ML-r2SCAN+D3 predicts that amorphous antimony-selenium-sulfur (11 at.% Sb, 32 at.% Se and 57 at.% S) (remark: a learned potential made the glass) has a formation energy of 0.05 eV atom⁻¹. ML-r2SCAN+D3 predicts that amorphous gallium-germanium-sulfur (16 at.% Ga, 5 at.% Ge and 79 at.% S) (remark: a learned potential made the glass) has a formation energy of -0.22 eV atom⁻¹.